Predictions of a model fitted to DFT (not simulated directly)

[ML-r2SCAN+rVV10] melt-quenched amorphous Zr-Y-Hf-O (cation ratio Zr:Y:Hf = 72:18:10) (remark: a learned potential made the glass): energy of formation = -3.72 eV/atom
[ML-r2SCAN+rVV10] melt-quenched amorphous Si32.5Zr4.9O38.2N24.4 (remark: a learned potential made the glass): energy of formation = -2.20 eV/atom
[ML-r2SCAN+rVV10] melt-quenched amorphous La27Y10.6Al6.7O34N21.7 (remark: a learned potential made the glass): energy of formation = -2.73 eV/atom
[ML-r2SCAN+rVV10] amorphous Si65H11N16C8 at 2.339 g/cm³ (remark: a learned potential made the glass): energy of formation = -0.09 eV/atom
[ML-r2SCAN+rVV10] melt-quenched amorphous Si29.5Ca7.3B3.6O35.1N24.4 (remark: a learned potential made the glass): energy of formation = -2.18 eV/atom
[ML-r2SCAN+rVV10] melt-quenched amorphous Si32Y3.9Ca3.1O37.2N23.8 (remark: a learned potential made the glass): energy of formation = -2.28 eV/atom
[ML-r2SCAN+rVV10] melt-quenched amorphous Sn-Ge-In-O (cation ratio Sn:Ge:In = 53:32:15) (remark: a learned potential made the glass): energy of formation = -1.72 eV/atom
[ML-r2SCAN+rVV10] amorphous Al54Si27Zr19 oxide (remark: a learned potential made the glass): energy of formation = -3.21 eV/atom
[ML-r²SCAN] amorphous iron-cobalt-nickel-boron (66 at.% Fe, 17 at.% Co, 6 at.% Ni and 11 at.% B) (remark: a learned potential made the glass): energy of formation = 0.05 eV/atom
[ML-r2SCAN+rVV10] amorphous As56Co34Ca10 oxide (remark: a learned potential made the glass): energy of formation = -1.77 eV/atom
[ML-r2SCAN+rVV10] melt-quenched amorphous titanium-arsenic-antimony-tellurium (30 at.% Ti, 13 at.% As, 18 at.% Sb and 39 at.% Te) (remark: a learned potential made the glass): energy of formation = -0.32 eV/atom
[ML-r2SCAN+rVV10] melt-quenched amorphous Sn-Ge-Al-In-O (cation ratio Sn:Ge:Al:In = 32:28:22:18) (remark: a learned potential made the glass): energy of formation = -2.03 eV/atom
[ML-r2SCAN+rVV10] amorphous Si62Fe22Al16 oxide (remark: a learned potential made the glass): energy of formation = -2.85 eV/atom
[ML-r2SCAN+rVV10] amorphous Zn59Sn23In10Si8 oxide (remark: a learned potential made the glass): energy of formation = -1.79 eV/atom
[ML-r2SCAN+rVV10] amorphous Mg63Y37 oxide (remark: a learned potential made the glass): energy of formation = -3.23 eV/atom
[ML-r²SCAN] melt-quenched amorphous tantalum-iron-lanthanum-nitrogen (19 at.% Ta, 16 at.% Fe, 16 at.% La and 49 at.% N) (remark: a learned potential made the glass): energy of formation = -1.07 eV/atom
[ML-r²SCAN] amorphous cobalt-nickel-tantalum-boron (44 at.% Co, 29 at.% Ni, 4 at.% Ta and 23 at.% B) (remark: a learned potential made the glass): energy of formation = -0.03 eV/atom
[ML-r2SCAN+rVV10] melt-quenched amorphous Pb-Bi-O (cation ratio Pb:Bi = 62:38) (remark: a learned potential made the glass): energy of formation = -1.22 eV/atom
[ML-r²SCAN] amorphous iron-tungsten-boron-carbon (45 at.% Fe, 31 at.% W, 12 at.% B and 12 at.% C) (remark: a learned potential made the glass): energy of formation = 0.23 eV/atom
[ML-r2SCAN+rVV10] amorphous Mg44Ta28Ga28 oxide (remark: a learned potential made the glass): energy of formation = -2.74 eV/atom
[ML-r2SCAN+rVV10] amorphous La59Zr41 oxynitride with 62% N (remark: a learned potential made the glass): energy of formation = -2.37 eV/atom
[ML-r2SCAN+rVV10] melt-quenched amorphous Al-B-Ge-P-O (cation ratio Al:B:Ge:P = 47:39:10:4) (remark: a learned potential made the glass): energy of formation = -2.72 eV/atom
[ML-r2SCAN+rVV10] melt-quenched amorphous Nb-La-Zr-O (cation ratio Nb:La:Zr = 50:47:3) (remark: a learned potential made the glass): energy of formation = -3.35 eV/atom
[ML-r2SCAN+rVV10] melt-quenched amorphous indium-arsenic-selenium (4 at.% In, 13 at.% As and 83 at.% Se) (remark: a learned potential made the glass): energy of formation = 0.00 eV/atom